These calculated values have been blurred a little, so none is exact

The (Zr_Al–Zr_Al) defect complex in alpha-aluminium oxide was studied in approximate HSE06, where its (-/2-) charge transition level below the CBM equals 0.46 eV.
The (C_Si–C_Si) defect complex in 4H-silicon carbide was studied in approximate HSE06, where its pairing energy (C_Si (q = 0) + C_Si (q = 0) → (C_Si-C_Si) (q = 0), positive = bound) equals -0.08 eV.